These calculated values have been blurred a little, so none is exact.

[approximate HSE06] The binding energy (positive if they attract) (F_i(-1) + H_i(-1) → F_i–H_i(-2)) for the F-H pair (Fᵢ–Hᵢ) in monoclinic zirconium dioxide (remark: F_i–H_i can rearrange into a lower defect; F_i can rearrange into a lower defect) is -0.11 eV.
Property: binding energy (positive if they attract) (Al_Si(-1) + Sn_Si(0) → Al_Si–Sn_Si(-1)); system: the Al-Sn pair (Al(Si)–Sn(Si)) in alpha-quartz silica; approximate r2SCAN value: about -0.1 eV.
For the binding energy (positive if they attract) (C_S(-1) + Re_W(+1) → C_S–Re_W(0)) for the C-Re pair (C(S)–Re(W)) in tungstenite (tungsten disulfide) (P6₃/mmc) (remark: the donor level of Re_W is probably too deep), the approximate HSE06 value is 0.88 eV.
The binding energy (positive if they attract) (Mg_Si(-1) + H_i(+1) → Mg_Si–H_i(0)) that approximate HSE06 assigns to the Mg-H pair (Mg(Si)–Hᵢ) in 4H-silicon carbide (P6₃mc) is about 1.79 eV.
